Learned estimates of DFT results for materials that may not exist (not first-principles results)

Compound; Space group; System; Functional; Remark; Result
K0.5Ag0.5NbO3/LaGa0.5Sc0.5O3 heterojunction, strained to SrTiO3 (001); -; -; an ML model of a dielectric-dependent hybrid + spin-orbit coupling; this method failed a lab check; ΔEv (first layer relative to the second layer) 0.6 eV
SrCd2S3; P1; -; ML-r2SCAN+rVV10; -; shear modulus μ 15 GPa
Cd2GeS4; I-4, No. 82; sulfur interstitial, in the growth that favours it most; ML-r2SCAN+rVV10 with HSE06 band edges; further charges may be stable; energy of defect formation with the Fermi level at the gap centre 1.5 eV
FeRuIr; Imm2; neutral Ir vacancy, Ir-rich; ML-r²SCAN; -; E_form 2.2 eV
interface between CoSn2 and GaSb (110); -; -; ML-r²SCAN; -; specific interface energy γi 0.6 J/m^2
LaMnCrO6; P-31c; -; ML-r2SCAN+U; -; hole effective mass mp* 4 m_0
In2SmO2; R-3m, No. 166; -; ML-r²SCAN; -; shear modulus μ 23 GPa
Na6SCl; C2/m; (103) surface; ML-r2SCAN+rVV10; -; γ_surf 0.2 J/m^2
amorphous GaHfOxNy (Ga:Hf = 58:42, O:N = 51:49); -; -; ML-r2SCAN+rVV10; a learned potential made the glass; Young modulus 139 GPa
Dy(IO3)3; P21/c; C on O's site; ML-HSE; "further charges may be stable; 4f levels left out"; E(−/0) - E_VBM 3.4 eV
ScAl2GeSN; P63mc; -; ML-r²SCAN; -; shear modulus μ 61 GPa
TaNbCoSn2W; P4mm, No. 99; (001)-oriented surface; ML-r2SCAN+rVV10; -; electron work function 4.4 eV
MgZnSb4; P21/c, No. 14; -; ML-r2SCAN+rVV10; -; effective mass of electrons 0.27 m_0
YZn12 on Ga2AsP(001); -; -; ML-r2SCAN with HSE06 band edges; this method failed a lab check; n-type SBH 0.9 eV
KMgF3 (100)/V2AlC (0001) interface; -; -; ML-r2SCAN+rVV10; this method failed a lab check; interfacial work of separation 1.1 J/m^2
Ba2Hf5In3Cu5Se15; P63/mcm; -; ML-r²SCAN; -; lattice contribution to the thermal conductivity at 300 K (directional average, single isotope per element, r2SCAN + BTE) 0.6 W/m-K